Estimates, from a fitted model

For each compound: ML-estimated C_44 [GPa]; ML-estimated fusion temperature [K]; ML-estimated bulk modulus [GPa]
CoIrPd2 114 1641 220
Rb3Sb2Cl9 [P-3m1] 7.9 812 14.5
TmAu5 40.4 1475 134
Pt0.18Fe0.82 [Fm-3m, No. 225] 112 1669 165
TlBeF3 [Pm-3m] 16.0 744 35.9
SiN 39.9 1840 87
GaNi2B2C 65 1414 192
La2Ti3Mo2O13 67 1821 143
AlSe0.8O0.2 18.5 1267 37.7
Si2.88Sn0.12N4 113 2172 234
NiGeO3 94 1886 203
Nb0.9In0.1As 84 1846 149
Mo0.83V0.17 101 2520 243
Ge2O 23.4 903 43.3
Mg0.71Cd0.29Te 12.2 1303 39.1
La3SeClO3 39.4 2046 77
RbI0.7Br0.3 3.33 908 12.2
Yb2Si3 57 1546 86
Al0.8Ga0.08Ir6.24W0.88 229 2468 337
Fe2.925Ca0.081Mn0.0069Mg0.0621Al1.9Si3O12 93 1728 178
SiCu3Pt4 80 1447 213
LuNi2B2As [I4/mmm, No. 139] 65 1758 167
Co3Cr [P63/mmc, No. 194] 141 1614 204
Hg2Ge 14.4 473 55
Zn3WO6 [R3, No. 146] 60 1565 153
Pr2Ti2O7 75 1980 169
Fe0.85Co0.15 107 1679 160
KCl0.25Br0.75 5.5 982 16.1
YTaSe4 13.6 1545 43.6
Ni0.7Co0.3 109 1655 189
Si0.81Ge0.19 [Fd-3m, No. 227] 73 1511 91
W0.7Pd0.3 122 2328 284